Rough figures, taken from calculations and perturbed at random

1. m-HfO2, substitutional Mg on the Hf site and one N atom in place of a host O atom on neighbouring sites: approximate HSE06 (remark: Mg_Hf–N_O(+3) has rearranged away from the named sites) +3/+2 charge-state transition energy above the VBM 0.69 eV
2. ZB GaAs, single As atom replacing Ga adjacent to a single Cu atom replacing Ga: approximate HSE06 (0/-1) level measured from the valence band maximum 0.64 eV
3. 4H-SiC in P63mc, complex of a vacant C site and a vacancy on the C sublattice at nearest-neighbour separation: approximate HSE06 +4/+3 level, VBM-referenced 0.92 eV